Machine-learning estimates for known or invented materials (not simulated directly).

We ran ML-DFT-r2SCAN on a dilute Ag solute in V (space group Im-3m) and found that its heat of solution from its element is 0.99 eV.